{"compound": "amorphous B46Si33C21 at 2.464 g/cm³", "method": "ML-r²SCAN+rVV10", "remark": "a learned potential made the glass", "ΔE_form [eV per atom]": 0.30}
{"compound": "amorphous SiO2-B2O3 (molar ratio 90.7:9.3)", "method": "ML-r²SCAN+rVV10", "remark": "a learned potential made the glass", "ΔE_form [eV per atom]": -2.90}
{"compound": "amorphous Ti76La24 oxide", "method": "ML-r²SCAN+rVV10", "remark": "a learned potential made the glass", "ΔE_form [eV per atom]": -3.47}
{"compound": "amorphous Co62B28Zr10", "method": "ML-DFT-r2SCAN", "remark": "a learned potential made the glass", "ΔE_form [eV per atom]": -0.12}
{"compound": "amorphous C49H17N16Si18 (density 2.450 g/cm³)", "method": "ML-r²SCAN+rVV10", "remark": "a learned potential made the glass", "ΔE_form [eV per atom]": -0.02}
{"compound": "amorphous SiO2-La2O3-TiO2 (molar ratio 90.1:4.7:5.2)", "method": "ML-r²SCAN+rVV10", "remark": "a learned potential made the glass", "ΔE_form [eV per atom]": -3.06}
{"compound": "amorphous S65Se35", "method": "ML-r²SCAN+rVV10", "remark": "a learned potential made the glass", "ΔE_form [eV per atom]": 0.08}
{"compound": "amorphous Cu85Zn8Si7", "method": "ML-DFT-r2SCAN", "remark": "a learned potential made the glass", "ΔE_form [eV per atom]": 0.03}
{"compound": "amorphous HfO2-B2O3-La2O3 (molar ratio 65.8:23.5:10.7)", "method": "ML-r²SCAN+rVV10", "remark": "a learned potential made the glass", "ΔE_form [eV per atom]": -3.41}
{"compound": "amorphous In70Zn18Hf12 oxide", "method": "ML-r²SCAN+rVV10", "remark": "a learned potential made the glass", "ΔE_form [eV per atom]": -2.02}
{"compound": "amorphous In61Zn24Ge9Sn6 oxide", "method": "ML-r²SCAN+rVV10", "remark": "a learned potential made the glass", "ΔE_form [eV per atom]": -1.73}
{"compound": "amorphous In63Ni37 oxide", "method": "ML-r²SCAN+rVV10", "remark": "a learned potential made the glass", "ΔE_form [eV per atom]": -1.69}
{"compound": "amorphous Ti64Pd31Ca5", "method": "ML-DFT-r2SCAN", "remark": "a learned potential made the glass", "ΔE_form [eV per atom]": -0.26}
{"compound": "amorphous Si72As28 oxide", "method": "ML-r²SCAN+rVV10", "remark": "a learned potential made the glass", "ΔE_form [eV per atom]": -2.58}
{"compound": "amorphous Zr51Ti25Ni24", "method": "ML-DFT-r2SCAN", "remark": "a learned potential made the glass", "ΔE_form [eV per atom]": -0.09}
{"compound": "amorphous Sb48Se40As12", "method": "ML-r²SCAN+rVV10", "remark": "a learned potential made the glass", "ΔE_form [eV per atom]": -0.06}
{"compound": "amorphous In2O3-SnO2-ZrO2 (molar ratio 33.3:42.7:24)", "method": "ML-r²SCAN+rVV10", "remark": "a learned potential made the glass", "ΔE_form [eV per atom]": -2.14}
{"compound": "amorphous Cu75Co13Ge12", "method": "ML-DFT-r2SCAN", "remark": "a learned potential made the glass", "ΔE_form [eV per atom]": 0.12}
{"compound": "amorphous Ge73Sn27 oxide", "method": "ML-r²SCAN+rVV10", "remark": "a learned potential made the glass", "ΔE_form [eV per atom]": -1.68}
{"compound": "amorphous Al49Zr42Hf9 oxide", "method": "ML-r²SCAN+rVV10", "remark": "a learned potential made the glass", "ΔE_form [eV per atom]": -3.47}
{"compound": "amorphous Fe69Hf16Ni15", "method": "ML-DFT-r2SCAN", "remark": "a learned potential made the glass", "ΔE_form [eV per atom]": 0.01}
{"compound": "amorphous B71Pd24Ir5", "method": "ML-DFT-r2SCAN", "remark": "a learned potential made the glass", "ΔE_form [eV per atom]": 0.10}
{"compound": "amorphous As54Se36Sn10", "method": "ML-r²SCAN+rVV10", "remark": "a learned potential made the glass", "ΔE_form [eV per atom]": -0.03}
{"compound": "amorphous Co48B28Ni24", "method": "ML-DFT-r2SCAN", "remark": "a learned potential made the glass", "ΔE_form [eV per atom]": -0.02}